These calculated values have been blurred a little, so none is exact

crystal & space group & system & functional & remark & result \\
\hline
wurtzite AlN & - & Ti on Al's site next to interstitial H & approximate HSE06 & - & charge-neutral pair binding energy 2.84 eV \\
o-HfO2 & Pca21 & C on the O sublattice and the Mg-on-Hf substitution on neighbouring sites & approximate HSE06 & the host may rearrange around C_O(+6); C_O(+6) may not be converged & binding energy (attraction positive) for C_O(+6) + Mg_Hf(-2) → C_O–Mg_Hf(+4) 2.67 eV \\